Q: What does ML-r2SCAN+rVV10 give for Br8 Ca3 Mg1 (space group No. 166)?
A: The effective mass of electrons in the (001) plane is 0.5 m0.

Task: estimate the ML-r2SCAN result for C2 Ga1 Hf4 Sb1 (space group No. 187).
Answer: ε″ (interband, 3 eV) 11

Q: What does ML-r2SCAN+rVV10 give for C11H14AuCl4MoOS (space group No. 2)?
A: The mass per unit volume is 2.5 g/cm³.

Q: What does ML-r2SCAN give for Cu4 Ga4 Ge7 Sr3 (space group No. 2)?
A: The spectral extent of optical hyperbolicity is 0.00 eV.